Estimated by a model fitted to DFT

## monoclinic Ga2O3, niobium atom occupying a gallium lattice site complexed with a sulfur atom occupying an oxygen lattice site
estimated HSE06 results
pair binding energy for Fermi level at the host's own trapped hole's level (positive means attraction): -1.99 eV

## zinc blende SZn [F-43m, #216], cobalt interstitial migration, charge state -1
ML-estimated r2SCAN results
migration barrier: 0.74 eV

## wurtzite AlN [P63mc], Ga on Al's site next to Mn on Al's site
ML-HSE06 results
pair binding energy for (Ga_Al–Mn_Al)•• formed from Ga_Al× + Mn_Al•• (positive means attraction): -0.01 eV

## zircon-type HfO4Si [I41/amd, #141], molybdenum interstitial migration, charge state +4
surrogate r2SCAN results
migration barrier: 1.24 eV

## HfZrO4 (hafnium zirconium oxide) [Pc, #7], copper atom occupying a hafnium lattice site complexed with a vacant hafnium site, long-range-ordered alloy
ML-predicted HSE06 results
pair binding energy for (Cu_Hf–Vac_Hf)′′ formed from Cu_Hf′ + Vac_Hf′ (positive means attraction): 1.18 eV

## o-HfO2 [Pca21, #29], zirconium atom occupying a hafnium lattice site complexed with a hydrogen interstitial
surrogate HSE06 results
pair binding energy for Fermi level at the host's own trapped hole's level (positive means attraction): -0.02 eV

## monoclinic ZrO2 [P21/c], Al on Zr's site next to As on Zr's site
surrogate HSE06 results
remark: shallow levels aren't counted
charge-state transition level (2+/+) under the CBM: 4.72 eV

## garnet Al5O12Y3 [Ia-3d, #230], chromium interstitial migration, charge state +2
surrogate HSE06 results
migration barrier: 0.92 eV

## zinc blende TeZn [F-43m, #216], antimony interstitial migration, charge state +3
ML-predicted HSE06 results
migration barrier: 1.12 eV

## c-Si, substitutional carbon dopant complexed with a substitutional phosphorus dopant
ML-estimated HSE06 results
remark: shallow levels aren't counted
charge-state transition level (+/0) under the CBM: 0.48 eV

## CuAu-I ordered InGaAs2 [P-4m2], Ca on Ga's site next to Zn on In's site, an ordered alloy
surrogate HSE06 results
pair binding energy for (Ca_Ga–Zn_In)× formed from Ca_Ga′ + Zn_In′ + 2 h⁺ (positive means attraction): 0.1 eV

## zinc blende SeZn [F-43m, #216], diffusion of selenium-site tellurium via selenium vacancies, charge state +2
ML-r2SCAN results
migration barrier: 1.83 eV

## bixbyite In2O3 [Ia-3, #206], nitrogen interstitial migration, charge state +1
ML-HSE06 results
migration barrier: 1.94 eV

## diamond-cubic C [Fd-3m, #227], vanadium interstitial migration, charge state -1
surrogate r2SCAN results
migration barrier: 2.79 eV

## low quartz (O2Si), niobium atom occupying a silicon lattice site complexed with a vacant silicon site
ML-HSE06 results
remark: shallow levels aren't counted
charge-state transition level (+/0) under the CBM: 5.84 eV

## 2H-MoS2, chlorine atom occupying a sulfur lattice site complexed with a lanthanum atom occupying a molybdenum lattice site
surrogate HSE06 results
pair binding energy for (Cl_S–La_Mo)′ formed from Cl_S× + La_Mo′ (positive means attraction): 0.44 eV

## orthorhombic N2OSi2 [Cmc21, #36], titanium interstitial migration, charge state +3
ML-predicted HSE06 results
migration barrier: 1 eV

## SiC [F-43m], Mn migration by the interstitial mechanism, 3C, charge 0
surrogate r2SCAN results
migration barrier: 2.58 eV

## bcc Ta [Im-3m, #229], diffusion of tantalum-site sodium via tantalum vacancies
ML-r2SCAN results
migration barrier: 0.95 eV

## A-La2O3, rhenium atom occupying a lanthanum lattice site complexed with a silicon atom occupying a lanthanum lattice site
ML-estimated HSE06 results
remark: shallow levels aren't counted
charge-state transition level (-/2-) referenced to the VBM: 4.63 eV

## anatase TiO2 [I41/amd], Fe on Ti's site next to interstitial N
ML-predicted HSE06 results
remark: shallow levels aren't counted
charge-state transition level (5+/4+) referenced to the VBM: 1.01 eV

## zinc blende GaP [F-43m, #216], sulfur atom occupying a phosphorus lattice site complexed with a cobalt interstitial
estimated HSE06 results
pair binding energy for neutral defects (positive means attraction): 0.65 eV

## zinc blende CdTe [F-43m, #216], diffusion of cadmium-site germanium via cadmium vacancies, charge state 0
surrogate r2SCAN results
migration barrier: 1.81 eV

## zinc blende GeSi [F-43m, #216], potassium atom occupying a silicon lattice site complexed with a hydrogen interstitial, long-range-ordered alloy
ML-estimated HSE06 results
pair binding energy for neutral defects (positive means attraction): 1.72 eV

## zinc blende InP [F-43m, #216], molybdenum atom occupying an indium lattice site complexed with a copper interstitial
ML-predicted HSE06 results
pair binding energy for (Mo_In–Cu_i)× formed from Mo_In′ + Cu_i• (positive means attraction): 0.7 eV

## rutile GeO2, niobium atom occupying a germanium lattice site complexed with a hydrogen interstitial
ML-estimated HSE06 results
remark: shallow levels aren't counted
charge-state transition level (2+/0) referenced to the VBM: 3.55 eV

## cubic GaSb, selenium atom occupying an antimony lattice site complexed with a silicon atom occupying a gallium lattice site
surrogate HSE06 results
remark: shallow levels aren't counted
charge-state transition level (2+/0) referenced to the VBM: 0.5 eV

## α-Ge, substitutional arsenic dopant complexed with a lithium interstitial
estimated HSE06 results
remark: shallow levels aren't counted
charge-state transition level (2+/0) referenced to the VBM: 0.56 eV

## CaF2 [Fm-3m], Br migration by the interstitial mechanism, fluorite-type, charge +3
ML-r2SCAN results
migration barrier: 1.93 eV

## alpha-Al2O3, boron atom occupying an aluminum lattice site complexed with a hafnium atom occupying an aluminum lattice site
ML-HSE06 results
pair binding energy for (B_Al–Hf_Al)′ formed from B_Al× + Hf_Al′ (positive means attraction): 2.16 eV

## wurtzite GaN [P63mc, #186], zirconium atom occupying a gallium lattice site complexed with an iron interstitial
estimated HSE06 results
pair binding energy for (Zr_Ga–Fe_i)•• formed from Zr_Ga• + Fe_i• (positive means attraction): -0.35 eV

## zincite (OZn), arsenic atom occupying a zinc lattice site complexed with a silicon atom occupying a zinc lattice site
ML-predicted HSE06 results
remark: shallow levels aren't counted
charge-state transition level (4+/3+) under the CBM: 1.93 eV